Properties predicted by machine learning for real and hypothetical materials (not first-principles results).

Calculations on SrHf0.75Ti0.25O3/Na0.5Ag0.5TaO3 on SrHf0.25Ti0.75O3(001) with an ML model of a dielectric-dependent hybrid+SOC (remark: this method failed a lab check) yield a valence band offset (SrHf0.75Ti0.25O3 relative to Na0.5Ag0.5TaO3) of -0.7 eV.

Calculations on RhTi4S8 in C2/m with ML-r2SCAN+rVV10, quasi-harmonic to first order yield a r²SCAN orientation-averaged coefficient of linear thermal expansion at 300 K of 13 ppm/°C.

With ML-r2SCAN with HSE06 band edges, we obtain for a TiH2 contact to AlSb(110) (remark: this method failed a lab check) a barrier height Φ_Bn of 0.8 eV.

Calculations on a film of SiO2(100) [P4_12_12] on Pb2ZrTiO6(100) [perovskite (110)], lattice match 2 with ML-r2SCAN+rVV10 (remark: this method failed a lab check) yield a W_sep of 3.1 J m-2.

Calculations on a SrMg(100) contact to SrSnO3(010) with ML-r2SCAN+rVV10 with HSE06 band edges (remark: this method failed a lab check) yield a barrier height Φ_Bn of -0.4 eV.

With ML-RPBE, we obtain for a (101) slab of SrMg6Ga2 in No. 14 a N adsorption energy (RPBE) of -0.7 eV.

With ML-DFT-r2SCAN, we obtain for a dilute Mg solute in Pd in Fm-3m a solution energy relative to the elemental solute of -2.2 eV.

Calculations on B vacancy in B2O3 in Pc with ML-r2SCAN+rVV10 with HSE06 band edges (remark: further charges may be stable) yield a (1+/0) charge transition level above the VBM of 1.7 eV.